Properties predicted by machine learning (not simulated directly).

At the ML-DFT-r2SCAN level, the (010) surface of Th3Bi4S12 (space group Pc) (from the bulk band edges) shows an ionization energy of 5.85 eV.